MgGeTe2 (R-3m), Cr on Mg's site by ML-DD-RSH-CAM (remark: further charges may be stable) → transition level below conduction band (0/-1) 0.26 eV
Y5PtAu4 (P4/mmm) by ML-DFT (r2SCAN) → reflectance (550 nm) 37.7 %
tetragonal Cu3Ni6Ge3Ru2 (No. 107) by ML-r²SCAN+rVV10 → states at Fermi level 0.550 per eV per atom
orthorhombic yttrium bismuth germanide (Y3Bi3Ge2) (No. 63) by ML-DFT (r2SCAN) → reflectance (633 nm) 53.4 %
K2CdZnP2 (P-6m2) by ML-r²SCAN+rVV10 shifted to the HSE06 gap → estimated onset above band gap 0.031 eV
orthorhombic intermetallic Y2Rh5Ga4 (No. 69) by ML-DFT (r2SCAN) → reflectance (dip in reflectance) 45.8 %
monoclinic SrP2TeO8 (No. 14) by ML-DFT (r2SCAN) → universal anisotropy index 1.03
triclinic ordered Mg0.0625Zn0.1875Cd0.5Hg0.25Se (No. 2) by ML-hybrid DFT (HSE06) → estimated band gap with spin-orbit coupling 1.21 eV